Predictions of a model fitted to DFT for materials that may not exist (not first-principles results):

TiTa2O6 in P4_2/mnm
functional: ML-r2SCAN
electron effective mass m*: 2.0 m_e

Nd8Te7SeCl8 in P4/nmm
functional: ML-r2SCAN+rVV10
electron effective mass m*: 0.4 m_e

Nd2Mg(SO4)2(TeO3)2 in P-1
functional: ML-r2SCAN+U
electron effective mass m*: 3 m_e

InGaSbP in Cm
functional: ML-r2SCAN+rVV10
electron effective mass m*: 0.06 m_e

C14Na14ClBrO5 in P21
functional: ML-r2SCAN+rVV10
electron effective mass m*: 1.5 m_e

AgCuFeCrO4 in C2
functional: ML-r2SCAN+U
electron effective mass m*: 2.6 m_e

Sr2YFe4BiSe11 in P4mm
functional: ML-r2SCAN
electron effective mass m*: 3 m_e

MgAlPO in Pna2_1
functional: ML-r2SCAN
electron effective mass m*: 0.4 m_e

LiLa3Ti2O9 in P21/c
functional: ML-r2SCAN
electron effective mass m*: 3 m_e

BaBePH in Pmmn
functional: ML-r2SCAN
electron effective mass m*: 0.5 m_e

CsHBrCl in Pm
functional: ML-r2SCAN+rVV10
electron effective mass m*: 0.4 m_e

Sr3CaCl4F4 in P4mm
functional: ML-r2SCAN
electron effective mass m*: 0.6 m_e

C5H3N3O5 in P-1
functional: ML-r2SCAN+rVV10
electron effective mass m*: 6 m_e

BaMnP2O7 in P2_1/c
functional: ML-r2SCAN+U
electron effective mass m*: 0.5 m_e

Cs4CdZnGe2 in C2/m
functional: ML-r2SCAN
electron effective mass m*: 0.7 m_e

C5H7N3O2S in C2/c
functional: ML-r2SCAN+rVV10
electron effective mass m*: 5 m_e